Machine-learning estimates.

With ML-r²SCAN, we obtain for orthorhombic AuPt₁₁Ru₃Y₂ in Immm a reflectance (650 nm) of 65.9 %.
With ML-r²SCAN, we obtain for monoclinic Pt₂Ir₃FePu₆Y₄ in C2/m a reflectance (650 nm) of 55.0 %.
Calculations on Sr2ZnAl3 in Cm with ML-r²SCAN yield a reflectance (650 nm) of 56.4 %.
Calculations on orthorhombic AlCd₅Sc₆ in Cmmm with ML-r²SCAN yield a reflectance (650 nm) of 53.5 %.